Surrogate-model predictions

surrogate r²SCAN+rVV10 gives CoGa (110) covered by cubic lanthanum (111) an interface separation energy of 2.8 J m⁻². surrogate r²SCAN+rVV10 predicts that LaGa<sub>2</sub> (10-11) covered by nickel arsenide (10-10) has an interface separation energy of 1.9 J m⁻². surrogate r²SCAN+rVV10 predicts that SrIn<sub>2</sub>P<sub>2</sub> (0001) covered by cobalt monogermanide (001) (remark: this method failed a lab check: work of separation) has an interface separation energy of 2.8 J m⁻². surrogate r²SCAN+rVV10 predicts that Pd<sub>7</sub>Se<sub>4</sub> (110) covered by neodymium (0001) has an interface separation energy of 3.1 J m⁻². surrogate r²SCAN+rVV10 predicts that I4/m Nb5Se4(100) on R-3m Sr2NI(0001) (remark: this method failed a lab check: work of separation) has an interface separation energy of 0.5 J m⁻². surrogate r²SCAN+rVV10 gives P4/nmm BiOI(001) on F-43m ZnTe(110) an interface separation energy of 0.2 J m⁻². surrogate r²SCAN+rVV10 gives CaTi<sub>2</sub>O<sub>4</sub> (010) covered by dititanium carbide (111) an interface separation energy of 4.3 J m⁻². surrogate r²SCAN+rVV10 gives ScPd<sub>3</sub> (100) covered by iron rhodium (100) an interface separation energy of 3.9 J m⁻².